Estimated by a model fitted to DFT

ML-predicted HSE06 run on α-Al2O3, nearest-neighbor pair of an extra, interstitial Cl atom and Si substituting for Al finished: pair binding energy (Si_Al(-1) + Cl_i(-1) → Si_Al–Cl_i(-2)) = 1.01 eV
estimated HSE06 run on wurtzite AlN (P63mc), single La atom replacing Al in the first coordination shell of an interstitial Mn atom finished: energy released by the reaction La_Al(0) + Mn_i(0) → La_Al–Mn_i(0) = 0.31 eV
ML-predicted HSE06 run on zinc-blende SiGe (F-43m), B_Si substitution next to a N atom occupying a Ge site, an ordered alloy finished: binding energy of the pair in charge state -1 = 0.02 eV
ML-predicted HSE06 run on 4H-SiC, platinum substituting for silicon next to scandium substituting for silicon finished: fixed-charge binding energy (q = 0) = 0.57 eV
ML-estimated HSE06 run on polar orthorhombic HfO2, Ca_Hf-Li_Hf pair finished: binding energy (positive if they attract) (Ca_Hf(-2) + Li_Hf(0) → Ca_Hf–Li_Hf(-2)) = 0.97 eV
ML-estimated HSE06 run on rock-salt MgO, Ga on Mg's site next to S on O's site finished: binding energy (positive if they attract) (Ga_Mg(+1) + S_O(0) → Ga_Mg–S_O(+1)) = 0.44 eV
ML-estimated HSE06 hybrid DFT run on diamond cubic elemental silicon (No. 227), vanadium at a substitutional site neighboring interstitial vanadium finished: association energy (vanadium_{Si}^1+ + vanadium_{i}^1+ -> (vanadium_{Si}–vanadium_{i})^2+, isolated defects minus complex) = 0.67 eV
ML-predicted HSE06 run on fluorite CaF2, Ta substituting for Ca beside a Ta atom occupying a Ca site finished: complex binding energy, Ta_Ca(+1) + Ta_Ca(+2) → Ta_Ca–Ta_Ca(+3) = -0.07 eV
ML-HSE06 run on wurtzite GaN, V_Ga-Li_i complex finished: binding energy for v_Ga(-3) + Li_i(+1) → v_Ga–Li_i(-2) = 3.37 eV
ML-estimated HSE06 run on rutile SnO2, nearest-neighbour configuration of C on the Sn sublattice and one Cu atom in an interstitial position finished: binding energy (positive if they attract) (Fermi level at mid-gap) = 1.58 eV
surrogate HSE06 run on HfZrO4 (Pc), nearest-neighbour pair of F on the O sublattice and the N interstitial, an ordered alloy finished: complex binding energy for total charge -2 = 0.95 eV
surrogate HSE06 run on cubic In2O3, Zn on the In site beside a Sr atom occupying an In site finished: binding energy (positive if they attract) (Sr_In(-1) + Zn_In(-1) → Sr_In–Zn_In(-2)) = -0.23 eV
estimated HSE06 run on monoclinic ZrO2, Ba on Zr's site next to interstitial H finished: energy released by the reaction Ba_Zr(+1) + H_i(+1) → Ba_Zr–H_i(+2) = 0.25 eV
ML-HSE06 run on monoclinic Ga2O3, C on O's site next to Mo on Ga's site finished: binding energy with the Fermi level at mid-gap = -0.17 eV
ML-predicted HSE06 run on α-quartz GeO2 (P3121), Be on Ge's site next to S on O's site finished: energy gain upon Be_Ge(+1) + S_O(+2) + h⁺ → Be_Ge–S_O(+4) = 4.82 eV
ML-estimated HSE06 run on Si2N2O (Cmc21), H_i defect in the first coordination shell of Hf occupying one Si site finished: complex binding energy with E_F at the conduction band's bottom = -0.4 eV
estimated HSE06 run on zinc-blende GaP (F-43m), Fe at a Ga site paired with a Cu interstitial finished: binding energy (positive if they attract) (Fermi level at the valence band's top) = 0.31 eV
ML-predicted HSE06 run on InGaZnO4 (P2/m), single Fe atom replacing Ga and Li occupying one Zn site side by side, an ordered alloy finished: fixed-charge binding energy (q = 0) = 0.29 eV
surrogate HSE06 run on molybdenite (MoS2) (P63/mmc), Si occupying one Mo site immediately neighbouring the C_i defect finished: binding energy (positive if they attract) (between neutral defects) = 3.45 eV
surrogate HSE06 run on zinc-blende GaAs (F-43m), nearest-neighbour configuration of one Y atom in place of a host Ga atom and Cl occupying one As site finished: charge-neutral pair binding energy = 0.62 eV
ML-HSE06 run on rhombohedral LaAlO3, Be on La's site next to a vacancy of Al finished: binding energy (positive if they attract) (between neutral defects) = 1.19 eV
ML-estimated HSE06 run on cubic AlAs, first-neighbour pair formed by Ni at an interstitial site and an empty As lattice site finished: reaction energy gain for v_As(+1) + Ni_i(+1) → v_As–Ni_i(+2) = 0.65 eV
surrogate HSE06 run on germanium, extra, interstitial carbon atom paired with a copper interstitial finished: energy gain upon C_i(-1) + Cu_i(+1) + e⁻ → C_i–Cu_i(-1) = 1.02 eV
ML-HSE06 run on diamond, complex of an Al_C substitution and a Li atom at an interstitial site finished: stabilization energy of the pair in Al_C(-1) + Li_i(+1) → Al_C–Li_i(0) = 1.92 eV
ML-predicted HSE06 run on HfSiO4 (I41/amd), first-neighbour pair formed by substitutional Be on the Hf site and a single K atom replacing Hf finished: binding energy (positive if they attract) (Fermi level at the conduction band's bottom) = -1.09 eV
ML-HSE06 run on zinc-blende BN, Ta substituting for B beside Cu in place of one B atom finished: defect-pair binding energy for Cu_B(-2) + Ta_B(+2) → Cu_B–Ta_B(0) = 3.07 eV
estimated HSE06 run on α-quartz SiO2, nearest-neighbor pair of an extra, interstitial Cu atom and Zn at a Si site finished: binding energy with the Fermi level at mid-gap = 2.93 eV
surrogate HSE06 run on 2H-WS2 (P63/mmc), complex of Nb at a site normally held by W and Re on the W sublattice at nearest-neighbour separation finished: binding energy (positive if they attract) (Fermi level at the conduction band's bottom) = -0.06 eV
ML-estimated HSE06 run on beta-Si3N4, nearest-neighbour configuration of Zr at a site normally held by Si and Na at a site normally held by Si finished: charge-conserving binding energy for Na_Si(0) + Zr_Si(0) → Na_Si–Zr_Si(0) = 0.53 eV
ML-predicted HSE06 run on cubic Y2O3, nearest-neighbor pair of Na on the Y site and N replacing an O atom finished: binding energy of the +3 complex = 2.98 eV
ML-estimated HSE06 run on In0.5Ga0.5As, with In and Ga in alternate (001) planes (the real alloy is mostly random), La substituting for In and Na at a site normally held by In side by side finished: binding energy (attraction positive) for La_In(0) + Na_In(-1) → La_In–Na_In(-1) = 0.09 eV
ML-predicted HSE06 run on zinc-blende ZnS, N on the S sublattice immediately neighbouring the C interstitial finished: binding energy (positive if they attract) (Fermi level at mid-gap) = 1.94 eV